# Estimates from a network trained on simulations for real and hypothetical materials (not first-principles results)

According to an ML model of a dielectric-dependent hybrid+SOC, a KTaO₃/PbHfO₃ heterostructure, strained to PrScO₃ (001) (remark: this method failed a lab check) has a valence band offset ΔEv (positive if lower in PbHfO₃) of -0.85 eV.
At the ML-r2SCAN meta-GGA level, the (10-10) surface of trigonal CoAuHg₂ (space group No. 164) shows a ΔE_ads(CO) at the r²SCAN level of -0.79 eV.
According to ML-r²SCAN+rVV10 with HSE06 band edges, the TiN (110)–1L MoSe₂ interface (remark: this method failed a lab check) has a Schottky barrier Φn of 0.42 eV.
At the ML-r2SCAN meta-GGA level, rhombohedral Sr₃LaSb₃O₁₂ (space group No. 146) shows a formation energy per atom of -2.49 eV per atom.
According to ML-r²SCAN, quasi-harmonic to first order, Ba4CaHfPd8 (space group Fm-3m) has an average linear CTE at room temperature (r2SCAN) of 14.7 ppm/°C.
At the ML-r2SCAN meta-GGA level, Lu5Si3 on Si(111), with segregated W shows a specific interfacial energy of 0.78 J/m2.
According to ML-r2SCAN meta-GGA, orthorhombic Ba₅Sc₅Ni₄Ir₁₀ (space group No. 47) has a formation energy per atom of -0.49 eV per atom.
At the ML-HSE06 hybrid DFT level, monoclinic Ac₂BiNb₂O₈(PO₄) (space group No. 15) shows an estimated energy band gap of 4.81 eV.
At the ML-r2SCAN meta-GGA level, triclinic Ba₄Al₃Ga₃Si₂ (space group No. 1) shows a shear elastic modulus of 30.1 GPa.
At the ML-r2SCAN meta-GGA level, monoclinic Hf₅Zr₆N₂O (space group No. 8) shows a plasma energy ħω_p of 2.34 eV.
According to ML-r2SCAN meta-GGA, melt-quenched amorphous Si₀.₈₆Al₀.₁₄O₀.₉₈₅N₀.₆₃ (remark: a learned potential made the glass) has a static k value of 6.16.
At the ML-r²SCAN+rVV10 level, melt-quenched amorphous Al₆₀H₄₀ (ρ = 1.720 g/cm³) (remark: a learned potential made the glass) shows an energy of formation of -0.06 eV per atom.
According to ML-r2SCAN meta-GGA, a-Fe₆₂Y₂₄B₁₄ (remark: a learned potential made the glass; the modulus is about 15% above a fully relaxed glass's) has a Young's modulus of elasticity of 86 GPa.
At the ML-r2SCAN meta-GGA level, melt-quenched amorphous 71.9TeO₂–19.8Y₂O₃–8.4TiO₂ (mol%) (remark: a learned potential made the glass) shows a static k value of 17.4.
At the ML-r²SCAN+rVV10 level, rhombohedral Al₂Tl₃In₉Sn₂S₁₄ (space group No. 148) (remark: without LO-TO splitting) shows a maximum zone-center phonon frequency (no LO-TO splitting) of 421 cm^-1.
According to ML-HSE06 hybrid DFT, rhombohedral Cs₃Rb₂ThTlAt₁₀ (space group No. 146) has an estimated energy band gap of 3.21 eV.
According to ML-DFT (PBEsol), the (110) surface of cubic LiPdAl₂ (space group No. 225) has a workfunction of 4.01 eV.
According to ML-r2SCAN meta-GGA, trigonal YTi₄N₅ (space group No. 143) has an estimated energy band gap of 0.00 eV.
At the ML model of the study of a defect (r²SCAN, against HSE06's band edges) level, a substitutional I impurity at the S site in triclinic Li₇Ba₆Cu₃MgGe₄Si₂S₂₄ (space group No. 1) (remark: further charges may be stable) shows a defect formation energy (DFE) with EF at the center of the band gap, under defect-favoring growth conditions of 1.67 eV.
At the ML-r2SCAN meta-GGA level, BaSr2(BO3)2 (space group C2/m) shows a bulk modulus B0 of 78 GPa.
At the ML-r²SCAN+rVV10 level, monoclinic TaTe₁₆Pd₅₆Se₇ (space group No. 12) shows a bulk modulus B0 of 93 GPa.
At the ML-r2SCAN meta-GGA level, the (121) surface of orthorhombic Ho₃Pd₂Ga₉ (space group No. 71) shows an O adsorption energy (r2SCAN) of -1.56 eV.
According to ML-r2SCAN meta-GGA, a neutral Sb vacancy in Hf3Sb2 (space group R-3m) (Sb-rich) has a formation enthalpy of 3.59 eV.
At the ML-r²SCAN, quasi-harmonic to first order level, orthorhombic YReNi (space group No. 74) shows an average linear CTE at room temperature (r2SCAN) of 8.4 ppm/°C.
According to ML-r2SCAN meta-GGA, orthorhombic YAl₂ThO₅N (space group No. 26) has a bulk modulus B0 of 210 GPa.
At the ML-r²SCAN+rVV10 level, the (12-32) surface of rhombohedral Nb₃Mo₃AlIn (space group No. 146) shows a specific surface energy of 2.70 J/m2.
According to ML-r2SCAN meta-GGA, the (11-1) surface of monoclinic BaB₄N₅H (space group No. 14) (from the bulk band edges) has an ionisation energy of 4.94 eV.
According to ML-r2SCAN meta-GGA, hexagonal AlTiN (space group No. 194) has a shear elastic modulus of 113 GPa.
According to ML-HSE06+SOC, a Hg₀.₃₁₂₅Mg₀.₆₈₇₅S₀.₆₂₅Te₀.₃₇₅/GaAs₀.₅Sb₀.₅ heterostructure, strained to GaSb (001) (remark: this method failed a lab check) has a conduction band offset ΔEc (positive if lower in Hg₀.₃₁₂₅Mg₀.₆₈₇₅S₀.₆₂₅Te₀.₃₇₅) of -0.16 eV.
At the ML-r2SCAN meta-GGA level, orthorhombic CuIn₃P₂S₂ (space group No. 42) shows a formation energy per atom of -0.49 eV per atom.
At the ML-HSE06 hybrid DFT level, orthorhombic Cd₂(OH)₂ClF (space group No. 26) shows an estimated energy band gap of 3.76 eV.
At the ML-r²SCAN+rVV10 level, melt-quenched amorphous 59.3P₂O₅–37.4CaO–3.3Y₂O₃ (mol%) (remark: a learned potential made the glass) shows a mass density (ρ) of 2.80 g/cc.